Task: estimate the ML-r2SCAN with HSE06 band edges result for the Ge vacancy in Ge2 O7 S3 Y4 in No. 141 (under the most favorable growth conditions for the defect) (remark: further charges may be stable).
Answer: defect formation energy at mid-gap 3.11 eV

Q: What does ML-r²SCAN give for Be1 Li1 N7 Sc2 Ti4 in No. 160?
A: The free-carrier plasma frequency is 3.66 eV.

Q: What does ML-r2SCAN+rVV10 give for amorphous C₇₈Si₁₃Ti₉ (2.153 g/cm3) (remark: a learned potential made the glass)?
A: The Young's modulus is 189 GPa.

Task: estimate the ML-DD-RSH-CAM result for the S vacancy in Ba5 S1 Se4 in No. 71 (remark: further charges may be stable).
Answer: (+1/0) defect level above the top of the valence band 3.26 eV

Task: estimate the ML-r2SCAN+rVV10 with HSE06 band edges result for L-Mg₂NF(101) on tetragonal ThOS(001).
Answer: valence band step from ThOS to Mg₂NF 1.16 eV

Q: What does ML-r2SCAN+rVV10 give for Na2LiPaO4 in P2/m?
A: The hole effective mass is 2.71 mₑ.

Task: estimate the ML-RPBE result for the (110) surface of Sn2PtO6 in Cmmm.
Answer: chlorine adsorption energy calculated with the RPBE functional 0.19 eV

Task: estimate the ML-r2SCAN+rVV10 result for amorphous ZnO-GeO₂-In₂O₃ (molar ratio 54.9:41.5:3.6) (remark: a learned potential made the glass).
Answer: per-atom formation energy -1.68 eV per atom

Task: estimate the ML-r2SCAN, quasi-harmonic to first order result for Al9 La1 Ni3 in No. 123.
Answer: average linear CTE at 300 K (r2SCAN) 10.9 10⁻⁶/K

Task: estimate the ML-r2SCAN with hybrid band edges result for the a-Tb₀.₇La₀.₃O₁.₅–Si interface (remark: a learned potential made the glass; this method failed a lab check; 4f levels left out).
Answer: conduction band offset (CBO, barrier for electrons) 1.62 eV

Task: estimate the ML-HSE06 result for Ag1 F6 P1 in No. 163.
Answer: high-frequency dielectric constant ε_∞ 2.03

Task: estimate the ML-r²SCAN result for a (100)-oriented surface of Gd1 Li1 S4 Si1 in No. 82.
Answer: surface formation energy 0.42 J m-2

Task: estimate the ML-HSE06+SOC result for InAs0.625P0.375/In0.125Al0.375Ga0.5As on GaSb(110) (remark: this method failed a lab check).
Answer: valence band step from In₀.₁₂₅Al₀.₃₇₅Ga₀.₅As to InAs₀.₆₂₅P₀.₃₇₅ -0.17 eV

Task: estimate the ML-HSE06+SOC result for the GaAs₀.₈₇₅P₀.₁₂₅/In₀.₂₅Al₀.₇₅As₀.₅₆₂₅Sb₀.₄₃₇₅ heterojunction on a (110) Ge substrate (remark: this method failed a lab check).
Answer: valence band step from In₀.₂₅Al₀.₇₅As₀.₅₆₂₅Sb₀.₄₃₇₅ to GaAs₀.₈₇₅P₀.₁₂₅ -0.47 eV

Task: estimate the ML-r2SCAN+rVV10 result for In1 Se4 Ti1 Tl3 in No. 215.
Answer: hole effective mass 0.82 mₑ

Task: estimate the ML-r²SCAN result for a dilute Sn solute in Mo in Im-3m.
Answer: heat of solution with respect to the pure elemental solute 0.58 eV

Task: estimate the ML-HSE06 result for Nb on the Tb site in M-fergusonite TbNbO₄ (remark: further charges may be stable; 4f levels left out).
Answer: (0/-1) defect level above the top of the valence band 4.70 eV

Task: estimate the ML-r2SCAN+rVV10 result for a tetragonal PrOCl(001)/cubic Cs₂PbCl₆(110) junction (remark: this method failed a lab check).
Answer: W_sep 0.25 J m-2

Task: estimate the ML-r2SCAN+rVV10 result for C₅H₈ClN₃ in No. 12.
Answer: formation energy -0.18 eV per atom

Q: What does ML-r2SCAN+rVV10 give for a (101)-oriented surface of I6 Li2 Te1 in No. 128 (from the bulk band edges)?
A: The IP is 6.30 eV.

Q: What does ML-r²SCAN give for a stack with a mixed oxide of praseodymium (50%) and tungsten (50%) between amorphous SiO₂ and amorphous HfO₂ (remark: a learned potential made the glass; this method failed a lab check; the HfO2 is largely crystalline)?
A: The V_th shift is -0.383 V.

Q: What does ML-r²SCAN give for the (10-13) surface of TiV2N in P-6m2?
A: The work function is 3.76 eV.

Q: What does an ML model of a dielectric-dependent hybrid+SOC give for the β-In₀.₅Ga₁.₅O₃/β-Al₁.₂₅In₀.₂₅Ga₀.₅O₃ heterojunction on a (010) β-Ga₂O₃ substrate (remark: this method failed a lab check)?
A: The conduction band step from β-In₀.₅Ga₁.₅O₃ to β-Al₁.₂₅In₀.₂₅Ga₀.₅O₃ is 1.26 eV.

Task: estimate the ML-r2SCAN+rVV10 result for Bi4 In1 Rh1 Ta3 in No. 25.
Answer: G 25.6 GPa